Machine-learning estimates, not calculations

BeSe (100)/monoclinic HfZrO₄ (001) [ferroelectric hafnia (100)] by estimated r2SCAN+rVV10 → work of separation 2.18 J/m²
R-3 MgTiO3(01-12) on R-3c GaF3(01-12) by estimated r2SCAN+rVV10 → work of separation 2.02 J/m²
Pm-3m NbO(100) on P63/mmc SrCuAs(10-10) by estimated r2SCAN+rVV10 (remark: this method failed a lab check: work of separation) → work of separation 1.73 J/m²
ZrGe₂ (021)/Nb₃S₄ (101̄0) by estimated r2SCAN+rVV10 → work of separation 1.7 J/m²
ZrIr₃ (111)/Pd₂Si (0001) by estimated r2SCAN+rVV10 → work of separation 3.84 J/m²
P63/mmc Sm(0001) on I4/mmm Sr4As2O(001) by estimated r2SCAN+rVV10 (remark: this method failed a lab check: work of separation) → work of separation 1 J/m²
RuAl (110)/Mg₂V₂O₇ (001) by estimated r2SCAN+rVV10 (remark: this method failed a lab check: work of separation) → work of separation 1.33 J/m²
OsP₂ (101)/B₆As (101̄1) by estimated r2SCAN+rVV10 → work of separation 2.91 J/m²